Machine-learning estimates, not calculations

hexagonal La2O3, Ge on La's site next to P on O's site / ML-estimated HSE06 (remark: shallow levels aren't counted) / CBM-referenced depth of ε(-2/-4): 0.62 eV